crystal; space group; functional; result
TiHf2N; #194; ML-r2SCAN meta-GGA; plasma frequency 3.27 eV
ordered Nb0.5Ta1.5Mn; #65; ML-r2SCAN meta-GGA; plasma frequency 5.01 eV
Cu2Ge3Mo12Ru15Pt3; #29; ML-r2SCAN meta-GGA; plasma frequency 3.08 eV
PtRhPd; P4/nmm; ML-r2SCAN meta-GGA; plasma frequency 6.94 eV
Sn2Ni5Cu5; #71; ML-r2SCAN meta-GGA; plasma frequency 4.96 eV
Ca3PtIn3Si2; P-62m; ML-r2SCAN meta-GGA; plasma frequency 3.26 eV
Mn6Ta13Si2Te3; #83; ML-r²SCAN, from the Fermi surface; mean plasma frequency 1.83 eV
ZnCuLaGe2; #119; ML-r2SCAN meta-GGA; plasma frequency 3.58 eV
Ca2Mg12Ga2MoPt3; I-4m2; ML-r2SCAN meta-GGA; plasma frequency 3.05 eV
Al3IrPd2; #6; ML-r²SCAN, from the Fermi surface; mean plasma frequency 5.26 eV
ordered Ca0.5Ba0.5GaAl; #164; ML-r2SCAN meta-GGA; plasma frequency 3.50 eV
Th4As5S3; #99; ML-r²SCAN+rVV10; plasma frequency 4.42 eV
Ti5In2Si12Bi2Sb6; #51; ML-r2SCAN meta-GGA; plasma frequency 2.92 eV
PbV2Nb2AmO12; #8; ML-r2SCAN meta-GGA; plasma frequency 0.44 eV
Sr2PAs2; Immm; ML-r²SCAN+rVV10; plasma frequency 3.74 eV
Ta6PtIn; Pm-3; ML-r2SCAN meta-GGA; plasma frequency 3.26 eV